These calculated values have been blurred a little, so none is exact.

Within the approximate DFT-r2SCAN approximation, the energy of vacancy formation for vacancy-mediated niobium diffusion on the titanium sublattice in hcp titanium takes the value about 2.19 eV.
Within approximate DFT-r2SCAN, the energy of vacancy formation for vacancy-mediated chromium diffusion on the ruthenium sublattice in hcp ruthenium comes to about 3.00 eV.
The energy of vacancy formation for vanadium migration by the vacancy mechanism in Ir (Fm-3m, fcc, on Ir's site, paired with a vacancy of Ir), according to approximate DFT-r2SCAN, is about 1.28 eV.
Property: energy of vacancy formation; system: vacancy-mediated platinum diffusion on the molybdenum sublattice in bcc molybdenum; approximate DFT-r2SCAN value: 3.23 eV.
Density functional theory with approximate DFT-r2SCAN puts the energy of vacancy formation for vacancy-mediated zinc diffusion on the niobium sublattice in bcc niobium at 2.46 eV.
For vacancy-mediated cobalt diffusion on the gold sublattice in fcc gold, approximate DFT-r2SCAN gives the energy of vacancy formation as about 0.28 eV.
Using approximate DFT-r2SCAN, we find that the energy of vacancy formation for vacancy-mediated tungsten diffusion on the ruthenium sublattice in hcp ruthenium is about 2.89 eV.
Question: For vacancy-mediated silver diffusion on the ruthenium sublattice in hcp ruthenium, what is the energy of vacancy formation in approximate DFT-r2SCAN? Answer: 2.4 eV.
Note that the approximate DFT-r2SCAN energy of vacancy formation for vacancy-mediated palladium diffusion on the titanium sublattice in hcp titanium is 2.18 eV.
Evaluating the energy of vacancy formation for Mo migration by the vacancy mechanism in Cu (Fm-3m, fcc, on Cu's site, paired with a vacancy of Cu) with approximate DFT-r2SCAN gives about 1.6 eV.
In approximate DFT-r2SCAN, the energy of vacancy formation associated with W migration by the vacancy mechanism in Cu (Fm-3m, fcc, on Cu's site, paired with a vacancy of Cu) is about 1.07 eV.
This section concerns vacancy-mediated tantalum diffusion on the niobium sublattice in bcc niobium, whose energy of vacancy formation in approximate DFT-r2SCAN is 2.80 eV.
Density functional theory with approximate DFT-r2SCAN puts the energy of vacancy formation for vacancy-mediated silicon diffusion on the niobium sublattice in bcc niobium at 3.28 eV.
Property: energy of vacancy formation; system: vacancy-mediated molybdenum diffusion on the titanium sublattice in hcp titanium; approximate DFT-r2SCAN value: about 2.53 eV.
The predicted energy of vacancy formation for Ni migration by the vacancy mechanism in Cu (Fm-3m, fcc, on Cu's site, paired with a vacancy of Cu), using approximate DFT-r2SCAN, is 0.49 eV.
With the approximate DFT-r2SCAN functional, the energy of vacancy formation for vacancy-mediated copper diffusion on the tantalum sublattice in bcc tantalum works out to 3.3 eV.
Here the energy of vacancy formation for vacancy-mediated magnesium diffusion on the niobium sublattice in bcc niobium is given by approximate DFT-r2SCAN as 2.90 eV.
